Estimates, from a fitted model

# ML-estimated lattice constant a [Angstrom]; ML-estimated bulk modulus [GPa]; ML-estimated atomic volume [Å³ per atom]; ML-estimated formation enthalpy [eV/atom]
Zr0.83Ti0.2Se2 (P-3m1, #164) is 3.807 37.5 24.3 -1.4
CaAgAs0.7P0.3 (P63/mmc, #194) is 7.01 69 20.9 -0.8
AlIr3B (Pm-3m, #221) is 4.084 281 12.61 -0.48
I4/m Zn4Zr is 6.171 100 16.12 -0.33
EuCu2P2 (I4/mmm, #139) is 3.967 80 16.81 -0.75
MnTeBi (F-43m, #216) is 6.223 34.2 28.6 -0.29
Ni2ErAl (P63/mmc, #194) is 4.861 106 15.95 -0.56
F-43m LuAuBi is 6.45 81 25.2 -0.66
Nd0.67Ho0.33 (R-3m, #166) is 3.841 36.8 32.8 -0.06
I4/mmm LuFe4Ge8 is 6.46 131 15.07 -0.23
I4/mcm EuCo4Ge2 is 7.24 123 14.67 -0.36
R-3m Li5Al2 is 5.196 28.5 17.11 -0.13
TeIO (P4/nmm, #129) is 5.121 23.7 26.7 -0.61
Tb3AlWO9 (P63, #173) is 8.02 169 11.90 -3.4
Zr3Sb (Pm-3n, #223) is 6.001 103 22.3 -0.63
I4/mmm CoDy2In4Pt2 is 6.75 106 20.4 -0.68